Rough figures, taken from calculations and perturbed at random

Compound & Symmetry & System & Theory & Remark & Result \\
\hline
ZnSe & - & In$_\text{Zn}$–Vac$_\text{Se}$ pair & approximate HSE06 & - & (+3/+1) transition level above the valence band 0.54 eV \\
monoclinic HfO$_{2}$ & - & Ba$_\text{Hf}$–Y$_\text{Hf}$ pair & approximate HSE06 & the host may rearrange around Ba_Hf–Y_Hf(+2); the host may rearrange around Ba_Hf(+1); a lower state of Ba_Hf(+1) may be missing; the host may rearrange around Y_Hf(+1) & E$_{bind}$ ((Ba$_\text{Hf}$-Y$_\text{Hf}$)$^{••}$ from Ba$_\text{Hf}^{•}$ + Y$_\text{Hf}^{•}$, isolated defects minus complex) 0.22 eV \\
bixbyite In$_{2}$O$_{3}$ & - & F$_\text{O}$–Mg$_\text{In}$ pair & approximate HSE06 & - & (+1/0) donor level above the valence band 0.1 eV \\
GaN & - & C$_\text{N}$–Li$_\text{i}$ pair & approximate HSE06 & - & E$_{bind}$ ((C$_\text{N}$-Li$_\text{i}$)$^{×}$ from C$_\text{N}$′ + Li$_\text{i}^{•}$, isolated defects minus complex) 0.66 eV \\
monoclinic Ga$_{2}$O$_{3}$ & - & Be$_\text{Ga}$–Fe$_\text{Ga}$ pair & approximate HSE06 & - & E$_{bind}$ ((Be$_\text{Ga}$-Fe$_\text{Ga}$)$^{×}$ from Be$_\text{Ga}^{×}$ + Fe$_\text{Ga}^{×}$, isolated defects minus complex) 0.25 eV \\
BN & F$\bar{4}$3m & Br$_\text{i}$ migration, zinc-blende, charge state -1 & approximate r2SCAN & - & 3D migration barrier 4.35 eV \\
Si & - & In$_\text{Si}$–F$_\text{i}$ pair & approximate HSE06 & - & E$_{bind}$ (neutral defects, isolated defects minus complex) 1.68 eV \\
4H-SiC & - & Ti$_\text{Si}$–Vac$_\text{C}$ pair & approximate HSE06 & - & E$_{bind}$ ((Ti$_\text{Si}$-Vac$_\text{C}$)′′ from Ti$_\text{Si}^{×}$ + Vac$_\text{C}$′′, isolated defects minus complex) 3.3 eV \\
monoclinic ZrO2 & P21/c & Sr on Zr's site next to Ta on Zr's site & approximate HSE06 & the host may rearrange around Sr_Zr(0) & E$_{bind}$ (neutral defects, isolated defects minus complex) 3.28 eV \\
α-Al$_{2}$O$_{3}$ & R$\bar{3}$c & Mg$_\text{Al}$–Zn$_\text{Al}$ pair & approximate HSE06 & - & E$_{bind}$ ((Mg$_\text{Al}$-Zn$_\text{Al}$)′′ from Mg$_\text{Al}$′ + Zn$_\text{Al}$′, isolated defects minus complex) -0.39 eV \\
Si2N2O & Cmc21 & O on N's site next to interstitial H & approximate HSE06 & - & E$_{bind}$ (Fermi level in the middle of the gap, isolated defects minus complex) 1.34 eV \\
ZrHfO$_{4}$ & Pc & Ta$_\text{Hf}$–H$_\text{i}$ pair, ordered alloy phase & approximate HSE06 & - & (−1/−2) double acceptor level above the valence band 4.89 eV \\
La$_{2}$O$_{3}$ & P$\bar{3}$m1 & Au$_\text{i}$ migration, hexagonal, charge state +1 & approximate HSE06 & - & E$_{m}$ in the (0 0 1) plane 0.91 eV \\
wurtzite BeO & - & Li$_\text{Be}$–Vac$_\text{O}$ pair & approximate HSE06 & Li_Be–v_O(-3) is lower with its parts further apart & E$_{bind}$ ((Li$_\text{Be}$-Vac$_\text{O}$)′′′ from Li$_\text{Be}$′ + Vac$_\text{O}$′′, isolated defects minus complex) -1.18 eV \\
GaAs & - & In$_\text{Ga}$–O$_\text{As}$ pair & approximate HSE06 & - & E$_{bind}$ (Fermi level in the middle of the gap, isolated defects minus complex) 0.24 eV \\
CdTe & F-43m & Sb migration by the interstitial mechanism, zinc-blende, charge +3 & approximate HSE06 & - & 3D migration barrier 0.55 eV \\